# Surrogate-model predictions for materials that may not exist (not calculations)

monoclinic MoTiV2O8 (C2/c)
functional: ML-r²SCAN+U shifted to the HSE06 gap
absorption threshold for vertical transitions at α = 1 μm⁻¹: 1.5 eV

orthorhombic GaTeBr (Cmc21)
functional: ML-r²SCAN+rVV10 shifted to the HSE06 gap
absorption threshold for vertical transitions at α = 1 μm⁻¹: 2.9 eV

tetragonal Rb8Tl4Te3O15 (P-42m)
functional: ML-r²SCAN shifted to the HSE06 gap
absorption threshold for vertical transitions at α = 1 μm⁻¹: 2.9 eV

orthorhombic RbNa2BS3 (Pmmn)
functional: ML-r²SCAN+rVV10 shifted to the HSE06 gap
absorption threshold for vertical transitions at α = 1 μm⁻¹: 4.1 eV